Estimates, from a fitted model

# ML-estimated band gap [electronvolts]; ML-estimated highest phonon frequency [cm⁻¹]
Al₃GaTeO₉ = 5.23, 870
orthorhombic Li₁.₉₄Na₀.₀₆ZnCl₄ [No. 62] = 6.21, 370
Na₄CdP₂ = 1.52, 340
Ta0.1Nb1.9Cu3O8 = 2.48, 840
Cs₁.₈Rb₀.₂O₂ = 2.81, 760
NaCr(IO₃)₄ = 2.65, 860
Mg₂TaN₁.₂Sb₁.₈ = 0.48, 640
SrCo₂TeO₈ = 1.81, 820
Pt₀.₃₇Cu₀.₆₃O = 1.21, 620
K₂.₇₆Ag₀.₂₄LiW₂O₈ = 4.00, 1000
BiSF = 1.73, 350
GdNi0.9Co0.1Sb = 0.34, 210
Cd0.4Ca0.6SeO3 = 4.85, 820
Cu₂Hf₀.₅Si₀.₅S₃ = 2.20, 530
K3GaP2 = 1.48, 360
orthorhombic FeSnBO₄ [No. 62] = 2.36, 1300
Er(InSe₂)₃ = 1.18, 230
Li2Sm4O7 = 4.81, 590
CaHo₂S₄ = 2.87, 330
Be3Al2Ge6O18 = 6.54, 1100
Cs₆Ga₄O₉ = 4.41, 700
Co₀.₆Cu₀.₄P₄O₁₁ = 3.50, 1400
Rb0.2Cs0.8SmSnSe4 = 1.93, 250
Ru₃C₁₀N₂O₁₀.₄₄S₁.₅₆ = 3.39, 2200